A fitted model's guesses for known or invented materials (not calculations).

ML-r2SCAN meta-GGA predicts that TiNa2InC (P4/mmm, No. 123) (remark: probably metallic, and in good metals electrons carry most of the heat) has a minimum lattice thermal conductivity of 0.87 W/m-K.

ML-r2SCAN meta-GGA gives Sr3Au4In2Zn2 (P4mm, No. 99) a luminous transmittance T_lum for a 10 nm thin film of 32.1 %.

ML-HSE06 hybrid DFT gives Sr2P2O7 (P-1, No. 2) an electronic dipole polarizability of 12.5 Å³ per formula unit.

ML-r2SCAN meta-GGA gives SrRuNi10 (Pmmm, No. 47) a volume of 12.8 Å³/atom.